All values below are estimates from a machine-learned model of what the named method would give, not calculations or measurements. Some random noise has been added.

In estimated HSE06 hybrid DFT, the binding energy (positive if they attract) (between neutral defects) associated with the Sn–Bi complex (SnSi–BiSi) in zinc blende SiGe (F-43m, modeled as an ordered alloy) is -0.1 eV.
Based on estimated HSE06 hybrid DFT, the incremental binding energy (separate cluster and interstitial minus the combined complex, all neutral) for a vacancy with one Ga on neighbouring lattice sites in diamond cubic Si (Fd-3m) after capturing an extra H atom between lattice sites is estimated at 2.5 eV.
With the estimated HSE06 hybrid DFT functional, the trapping energy (energy released when the neutral cluster binds one more neutral interstitial) for the dopant-decorated vacancy Zn3V in α-germanium with the Zn interstitial attached works out to 2.9 eV.
The estimated HSE06 hybrid DFT number for the binding energy (positive if they attract) (between neutral defects) of a pair made of a H atom occupying a Si lattice site and interstitial Cu in zinc-blende Si0.5Ge0.5 (ordered alloy phase) is 2.5 eV.
According to estimated HSE06 hybrid DFT, the binding energy of the complex (positive means attraction) for neutral defects for the Au-Ti pair (Au_{Ge}–Ti_{Ge}) in germanium equals about 0.0 eV.
In the estimated HSE06 hybrid DFT description of the Zn-S pair (Zn_i–S_i) in Si, the association energy for neutral pair from neutral constituents (positive if bound) is about 0.5 eV.
The entry for magnesium at a substitutional site complexed with interstitial vanadium in diamond-cubic germanium records the estimated HSE06 hybrid DFT binding energy for neutral defects (positive if bound) as 1.67 eV.
